Rough figures, taken from calculations and perturbed at random

monoclinic HfO2 [P21/c], interstitial H next to interstitial O by approximate HSE => binding energy of the complex for Fermi level at the conduction band minimum (energy cost of separating the pair) -0.21 eV
3C-silicon carbide [F4̄3m, cubic], Oᵢ diffusion, neutral charge state by approximate HSE (remark: r2SCAN's barrier changed by +0.33 eV from the smaller supercell to the larger, so it may not be converged in the cell's size) => ΔE_m for 3D migration 3.04 eV